Ta₃Ti₃As₂C₂ (C2/m) by ML-DFT-r2SCAN -> ε″ (interband, 5 eV) 11
Sr9NiPt6Au2 (F-43m) by ML-DFT-r2SCAN -> ε″ (interband, 5 eV) 4.2
La₂Pd₃Sn₄B (P4̄m2) by ML-DFT-r2SCAN -> ε″ (interband, 5 eV) 8.0
Be4FeRu (Fd-3m) by ML-DFT-r2SCAN -> ε″ (interband, 5 eV) 7.7
Th₇Ag₃ (P6₃mc) by ML-DFT-r2SCAN -> ε″ (interband, 5 eV) 5.2
V₂AuO (R3̄m) by ML-DFT-r2SCAN -> ε″ (interband, 5 eV) 6.9
Zn₂Ru (I4/mmm) by ML-DFT-r2SCAN -> ε″ (interband, 5 eV) 10
La₃Hf₃AlZn₆ (F4̄3m) by ML-DFT-r2SCAN -> ε″ (interband, 5 eV) 6.9
Ca3Ag4Fe2 (C2/m) by ML-DFT-r2SCAN -> ε″ (interband, 5 eV) 3.5
LaIr₂B₂N (I4/mmm) by ML-DFT-r2SCAN -> ε″ (interband, 5 eV) 7.8
VW₄Mo₃ (Immm) by ML-DFT-r2SCAN -> ε″ (interband, 5 eV) 23
Zr₂Rh₄Pd₂Co (I4/mmm) by ML-DFT-r2SCAN -> ε″ (interband, 5 eV) 9
Sr2Pt4AlGe3 (P-4m2) by ML-DFT-r2SCAN -> ε″ (interband, 5 eV) 6.1
Rh₂BSb (P2₁/m) by ML-DFT-r2SCAN -> ε″ (interband, 5 eV) 11
Sn2TaTiSe4 (P-6m2) by ML-DFT-r2SCAN -> ε″ (interband, 5 eV) 10
Cr₂Ni₉Pt (P4/mmm) by ML-DFT-r2SCAN -> ε″ (interband, 5 eV) 5.8